Estimates for ideal, clean interfaces

{"formula": "P4/mmm MnIr(110) on P4/mmm CuAu(110)", "xc": "estimated r2SCAN+rVV10", "interface separation energy [J/m2]": 3.4}
{"formula": "film of InTe(100) on IrO₂(100)", "xc": "estimated r2SCAN+rVV10", "interface separation energy [J/m2]": 1.7}